Properties predicted by machine learning for possibly hypothetical materials.

ML-r²SCAN+rVV10 gives the sodium copper zirconium selenide NaCuZrSe₃ (space group Pnma, orthorhombic) an estimated bandgap of 0.46 eV.
ML-DFT (r2SCAN) predicts that Ta₂Se₂O₁₁ (space group Pnma, orthorhombic) has an estimated bandgap of 3.47 eV.
ML-DFT (r2SCAN) predicts that intermetallic Hf₂ZrNb (space group P4/mmm, tetragonal) has an estimated bandgap of 0.00 eV.
ML-DFT (r2SCAN) gives Y₅Fe₈Si₆Ge₆ (space group P-1, triclinic) an estimated bandgap of 0.00 eV.